Estimated by a model fitted to DFT

NiSi (space group Pnma), Sc migration by the vacancy mechanism, orthorhombic, on Si's site, paired with a vacancy of Si
functional: ML-estimated r2SCAN
migration barrier: 1.91 eV

rhombohedral LaAlO$_3$, interstitial gold ($\mathrm{Au_{i}}$) diffusion, q=-1
functional: ML-predicted r2SCAN
migration barrier: 1.21 eV

rock-salt TaC, diffusion of the $\mathrm{Bi_{Ta}}$-$\mathrm{v_{Ta}}$ complex
functional: ML-estimated r2SCAN
migration barrier: 5.23 eV

ZnS (space group F-43m), Re migration by the vacancy mechanism, zinc-blende, on Zn's site, paired with a vacancy of Zn, charge -1
functional: estimated HSE06
migration barrier: 1.93 eV

titanium nitride TiN, diffusion of the $\mathrm{Ni_{N}}$-$\mathrm{v_{N}}$ complex
functional: ML-predicted r2SCAN
migration barrier: 3.37 eV

HfSiO4 (space group I41/amd), I migration by the vacancy mechanism, zircon-type, on O's site, paired with a vacancy of O, charge +1
functional: estimated r2SCAN
migration barrier: 4.18 eV

SnO (space group P4/nmm), Pd migration by the interstitial mechanism, tetragonal, charge +2
functional: ML-HSE06
migration barrier: 0.89 eV

ordered zinc-blende SiGe, interstitial vanadium diffusion, q=0
functional: ML-estimated r2SCAN
migration barrier: 1.5 eV